Estimates from a network trained on simulations

C<sub>4</sub>H<sub>14</sub>F<sub>5</sub>N<sub>2</sub>Sc in Ibam
functional: ML-r2SCAN and r2SCAN+rVV10
static k value: 5.31

Sr<sub>6</sub>La<sub>6</sub>Si<sub>3</sub>O<sub>19</sub> in I-4m2
functional: ML-r²SCAN
static k value: 23.5

TlPbZrNbO<sub>6</sub> in R3m
functional: ML-r²SCAN
static k value: 115

Cs<sub>4</sub>UO<sub>2</sub>(PO<sub>4</sub>)<sub>2</sub> in P4<sub>2</sub>/nmc
functional: ML-r²SCAN
static k value: 8.0

Sr<sub>2</sub>LaN<sub>2</sub>F in Pnma
functional: ML-r²SCAN
static k value: 26.5

CsGe4BSe10 in P21/m
functional: ML-r2SCAN and r2SCAN+rVV10
static k value: 7.3

CsLiGa<sub>2</sub>Ag<sub>2</sub>O<sub>5</sub> in P2
functional: ML-r²SCAN
static k value: 8.6

BaMg3Ge2Te8 in C2/m
functional: ML-r2SCAN and r2SCAN+rVV10
static k value: 16.4

Mg<sub>2</sub>FeVO<sub>6</sub> in R3
functional: ML-r2SCAN+U and HSE06
static k value: 25.2

bismuth vanadium tetraoxide in Cmcm
functional: ML-r²SCAN
static k value: 32.6

Sc<sub>2</sub>(SeO<sub>4</sub>)<sub>3</sub> in R-3
functional: ML-r²SCAN
static k value: 7.6

K<sub>3</sub>TmAs<sub>2</sub>O<sub>8</sub> in R3m
functional: ML-r²SCAN
static k value: 10.2

PbIn<sub>2</sub>IrO<sub>8</sub> in Cmmm
functional: ML-r2SCAN and PBEsol+U
static k value: 28.2

GeMg5S8Zn in R3c
functional: ML-HSEsol
static k value: 8.5

pyrochlore samarium dititanate
functional: ML-r²SCAN
static k value: 177

Ba<sub>2</sub>GdCu<sub>3</sub>O<sub>6</sub> in P4/mmm
functional: ML-r2SCAN+U, with HSE06's ε∞
static k value: 15.5